| compound | symmetry | system | theory | remark | result |
|---|---|---|---|---|---|
| NiFr2F4 | I4/mmm | F_i | ML-HSE06 | further charges may be stable | transition level above valence band (+1/0) 0.64 eV |
| R-3c AlF3(10-14) on P42/mnm SnO2(100) | - | - | ML-r2SCAN+rVV10 with HSE06 band edges | - | valence offset (film less substrate) -2.47 eV |
| MgZn2Ni2 | R-3m | - | ML-r²SCAN | - | estimated band gap 0.00 eV |
| Al2RaBaSe5 | Pca2_1 | - | ML-r²SCAN | - | estimated band gap 2.85 eV |
| W2Na5BaO11 | P3_2 | (10-10)-oriented surface, from the bulk band edges | ML-r²SCAN | - | ionization energy 5.05 eV |
| amorphous Sb45Ga29Te26 | - | - | ML-r2SCAN+rVV10 | a learned potential made the glass | density 5.78 g/cm³ |
| Ag5Y5Se2S3O5 | P4/nmm | (102)-oriented surface | ML-r²SCAN | - | ionization energy 4.34 eV |
| Pt4NiFe4 | I4/mmm | (102)-oriented surface | ML-r²SCAN | - | adsorption energy of C by r2SCAN 2.31 eV |
| amorphous Nb68Ta18Mg14 oxide | - | - | ML-r2SCAN+rVV10 | a learned potential made the glass | Young's modulus 76 GPa |
| CrZnP2O7 | Amm2 | - | ML-HSE06 | - | estimated band gap 3.75 eV |
| niobium | Im-3m | dilute Mo impurity | ML-r²SCAN | - | heat of solution from its element -0.27 eV |
| Rh3ErB2 | P6/mmm | - | ML-GGA-PBEsol | - | bulk modulus 237 GPa |
| Al2InGaO6 | P2_1/m | - | ML-r²SCAN | - | electronic permittivity by r2SCAN 3.58 |
| MoMn2Ge | Fm-3m | - | ML-r²SCAN | - | energy of formation -0.01 eV/atom |
| LaRu2 on a gallium arsenide (110) substrate | - | - | ML-r²SCAN | - | interface energy -1.36 J/m² |
| MnSi on Cd2SeTe(110) | - | - | ML-r2SCAN with HSE06 band edges | this method failed a lab check | electron barrier -0.14 eV |